ML-r2SCAN meta-GGA gives Tl2ZrO3 (P21/m) an energy separation ΔE to the next valence band of 0.486 eV. ML-r2SCAN meta-GGA gives FeY₇ (Fm3̄m, No. 225) a lowest bulk plasmon energy of 11.1 eV.